Output of a DFT surrogate for real and hypothetical materials (not simulated directly):

## BN(110) (F-43m)/W2C(101) (Pbcn) interface
ML-r²SCAN+rVV10 results
remark: this method failed a lab check
work of separation per unit area: 2.5 J/m²

## Mg(10-10) (P63/mmc)/CuAl(001) (C2/m) interface
ML-r²SCAN+rVV10 results
remark: this method failed a lab check
work of separation per unit area: 2.2 J/m²